Estimates, from a fitted model

# ML-estimated band gap [eV]; ML-estimated thermal conductivity [W/(m K)]
Fe2Si0.9Ge0.1Se4: 0.78 1.82
BaAg2GeSe0.25S3.75: 2.0 0.471
Lu(ClO3)3 (P63): 7.1 1.80
Ba0.15Ca0.85F2: 10.9 4.14
SbGeSe3: 1.1 1.03
Cu2Zn0.9Hg0.1SnSe4: 0.9 2.52
BiS0.34Se0.66I: 1.3 0.58
Cd0.978Cu0.022O: 2.4 6.5
Ga2K2P2S9: 3.3 1.39
Sr2FeOsO6: 1.1 3.82
Ge0.52Sn0.48S: 1.4 1.07
K0.75Li0.25ClO3: 7.9 1.14
Ag0.94Na0.06Cl: 3.2 0.488
Si0.6Sn0.4: 0.8 26.5
Ni0.7Pd0.3S: 0.10 5.8
Ba0.92Ca0.08SrZnWO6: 3.6 2.16
Zn0.61Mg0.39Te: 2.7 3.71
ZnS3: 2.5 2.25
Eu2S3: 1.7 1.92
Tl2Sn2O7: 2.5 3.45
BaYS3Ag (Cmcm): 2.6 1.19
MgCuRu2O6: 0.68 5.3
TbY5NiO10: 3.5 2.31
Cu0.735Ga0.71Ge0.2736Si0.0114S2: 2.2 1.95
Er4Ru(SeO)4: 0.58 1.90
FeBr2.7Cl0.3: 1.9 1.44
EuBr3: 2.4 1.14
CsBaAs: 1.2 0.63
rhombohedral ZnEr2Se2S2 (R-3m): 2.3 2.27
CuCrSe1.91Te0.09: 0.68 1.03
Zn0.07Cu0.93CrFeO4: 1.5 5.5
NiAg2SnSe4: 0.8 0.57